Machine-learning estimates for real and hypothetical materials

When the Zr5Te4/GaN(0001) contact is calculated with ML-r²SCAN with HSE06 band edges (remark: this method failed a lab check), the electron barrier is 0.40 eV.
When the Cr3Si/H-terminated diamond(001) contact is calculated with ML-r²SCAN with HSE06 band edges (remark: this method failed a lab check), the electron barrier is 4.91 eV.
When Ru2B3 on Si(111), with segregated N is calculated with ML-r²SCAN with HSE06 band edges (remark: this method failed a lab check), the electron barrier is 0.56 eV.
We ran ML-r²SCAN with HSE06 band edges on the MoAl5/SiGe(110) contact (remark: this method failed a lab check) and found that its electron barrier is 0.67 eV.
When the YIn/Si(001) contact, with As segregation is calculated with ML-r²SCAN with HSE06 band edges (remark: this method failed a lab check), the electron barrier is 0.14 eV.
When Pt3In on SiGe(001) is calculated with ML-r²SCAN with HSE06 band edges (remark: this method failed a lab check), the electron barrier is 0.82 eV.
We ran ML-r²SCAN with HSE06 band edges on VRh3 on GaSb(110) (remark: this method failed a lab check) and found that its electron barrier is 0.43 eV.
We ran ML-r²SCAN with HSE06 band edges on the WC/SiGe(110) contact (remark: this method failed a lab check) and found that its electron barrier is 0.60 eV.
We ran ML-r²SCAN with HSE06 band edges on IrSn on InAlP2(001) (remark: this method failed a lab check) and found that its electron barrier is 1.19 eV.
We ran ML-r²SCAN with HSE06 band edges on the MgAg/InP(001) contact (remark: this method failed a lab check) and found that its electron barrier is 0.20 eV.
When Ti3Au on Si(110), with segregated La is calculated with ML-r²SCAN with HSE06 band edges (remark: this method failed a lab check), the electron barrier is 0.31 eV.
When the ZrCr2/β-Ga2O3(-201) contact is calculated with ML-r²SCAN with HSE06 band edges (remark: this method failed a lab check), the electron barrier is -0.10 eV.
We ran ML-r²SCAN with HSE06 band edges on the Ta2B/β-Ga2O3(-201) contact (remark: this method failed a lab check) and found that its electron barrier is -0.18 eV.
When the MoPt2Si3/AlN(0001) contact is calculated with ML-r²SCAN with HSE06 band edges (remark: this method failed a lab check), the electron barrier is 2.83 eV.
When the NbC/Si(110) contact, with S segregation is calculated with ML-r²SCAN with HSE06 band edges (remark: this method failed a lab check), the electron barrier is 0.26 eV.
We ran ML-r²SCAN with HSE06 band edges on the Gd3Si5/O-terminated diamond(001) contact (remark: this method failed a lab check; 4f levels left out) and found that its electron barrier is 2.94 eV.